Estimates from a network trained on simulations for possibly hypothetical materials (not simulated directly):

Calculations on Eu5Re2O12 in C2/m, no. 12 with ML-DFT-HSE06 yield an estimated band gap of 0.04 eV.
With ML-r2SCAN+rVV10, we obtain for Fr2LiAlP2 in Ibam a hole effective mass mp* of 1.19 m₀.
Calculations on the junction between lead titanate and AgTa0.25Nb0.75O3, (001) orientation, at the in-plane lattice constant of Y0.5Bi0.5Ga0.25Lu0.75O3 with an ML model of a dielectric-dependent hybrid+SOC (remark: this method failed a lab check) yield a band offset VBM(PbTiO3) − VBM(AgTa0.25Nb0.75O3) of 0.33 eV.
Calculations on a-Si-B-O-N (cation ratio Si:B = 65:35, N/(N+O) = 0.1) with ML-r2SCAN+rVV10 (remark: a learned potential made the glass) yield a formation energy of -2.60 eV atom⁻¹.
With ML-r2SCAN+rVV10, we obtain for Ba8RhTi2 in C2/m, no. 12 a plasma frequency ωp of 1.24 eV.
With ML-DFT-r2SCAN, we obtain for SrLa4Cu2SiBi(20-1) surface in C2/m, no. 12 a WF of 2.71 eV.
Calculations on Rb2Sc2PaS6 in C2/m, no. 12 with ML-r2SCAN+rVV10 yield a hole effective mass mp* of 37 m₀.
With an ML model of a learned potential, we obtain for a-Si-Al-La-O-N (cation ratio Si:Al:La = 71:24:5, N/(N+O) = 0.14) a ρ_mass of 2.71 g/cm³.
Calculations on amorphous tin silicon oxide (Si/(Sn+Si) = 0.33) with ML-DFT-r2SCAN (remark: a learned potential made the glass) yield a static relative permittivity of 10.4.
With ML-r2SCAN+rVV10 with HSE06 band edges, we obtain for a film of zinc-blende aluminum antimonide (100) on spinel zinc chromite (100) a band offset VBM(AlSb) − VBM(ZnCr2O4) of 2.17 eV.
With ML-r2SCAN+U and HSE06, we obtain for Fe2(HPO3)F2 in Pnma, no. 62 an electronic contribution to the dielectric constant of 2.69.
Calculations on Sn7Se9S in C2/c with ML-r2SCAN+rVV10 (remark: without LO-TO splitting) yield a highest optical phonon frequency at Γ of 227 1/cm.
With ML-r2SCAN with HSE06 band edges, we obtain for a S(Te) center in Cu2CdGeTe2S2 in C2, no. 5 (optimal growth conditions for forming the defect) (remark: further charges may be stable) a ΔHf (EF = E_VBM + Eg/2) of 0.03 eV.
Calculations on F on S's site in Ag2HgGeTe2S2 in C2 with ML-DD-RSH-CAM (remark: further charges may be stable) yield a (+/0) charge transition level above the VBM of 0.99 eV.
With ML-r2SCAN+rVV10, we obtain for HgGa4Sb4Te in R3m (remark: without LO-TO splitting) a highest optical phonon frequency at Γ of 231 1/cm.
Calculations on Hg3Al2Se6 in C2, no. 5 with ML-DFT-HSE06 yield a formation energy of -0.62 eV atom⁻¹.